Machine-learning estimates, not calculations

At the estimated r²SCAN+rVV10 level, Pm-3m LaB6(111) on I41/amd YPO4(110) (remark: this method failed a lab check: work of separation) shows an interface separation energy of 0.91 J/m^2.